## In0.0625Al0.1875Ga0.75As/In0.4375Al0.5625As0.625P0.375 heterojunction grown on GaAs(110)
ML-HSE06 + SOC results
remark: this method failed a lab check
VBM of the first layer relative to the second layer: 0.27 eV